{"compound": "amorphous Te16Pb17Se67", "method": "ML-r²SCAN", "remark": "a learned potential made the glass", "static dielectric constant": 22.3}
{"compound": "β-Al1.25In0.25Ga0.5O3/β-Al1.25In0.5Ga0.25O3 heterojunction grown on β-Al0.5In0.25Ga1.25O3(001)", "method": "an ML model of a dielectric-dependent hybrid + SOC", "remark": "this method failed a lab check", "hole barrier from the first layer into the second [eV]": -0.09}
{"compound": "ZrCoPdZn", "space_group": "P321", "system": "(11-21) surface", "method": "ML-PBEsol", "surface energy [J/m²]": 1.90}
{"compound": "La0.5Bi0.5LuO3/lanthanum scandate heterojunction grown on SrZrO3(001)", "method": "an ML model of a dielectric-dependent hybrid + SOC", "remark": "this method failed a lab check", "electron barrier from the first layer into the second [eV]": 1.36}
{"compound": "CaMgSi", "space_group": "Pnma", "system": "(100) surface, from the bulk band edges", "method": "ML-r²SCAN", "ionization energy [eV]": 1.93}
{"compound": "LiY16Co15Si34", "space_group": "P3m1, trigonal", "method": "ML-r²SCAN", "formation energy [eV per atom]": -0.72}
{"compound": "Y2ZrZn", "space_group": "Fm-3m, cubic", "method": "ML-r²SCAN", "plasma frequency [eV]": 2.81}
{"compound": "Si0.875Ge0.03125Sn0.09375/gallium arsenide heterojunction grown on Si0.5Ge0.5(001)", "method": "ML-HSE06 + SOC", "remark": "this method failed a lab check", "electron barrier from the first layer into the second [eV]": 0.36}